ML-r²SCAN+rVV10 gives trigonal Co2IrCa6 (P-31m) a light transmittance τ_v of a 10 nm layer of 38.2 %.
ML-r²SCAN+rVV10 shifted to the HSE06 gap predicts that tetragonal RbSiTe2 (I-42m) has an absorption coefficient at 589 nm from direct transitions of 0.0 per μm.
ML-r²SCAN+rVV10 with HSE06 band edges gives the α-Mg3Sb2(0001)/tetragonal SnO2(110) interface a conduction-band offset (Mg3Sb2 minus SnO2) of 1.11 eV.
ML-r²SCAN+U gives TiCu3Cr4O12 (Im-3) a tensile modulus of 312 GPa.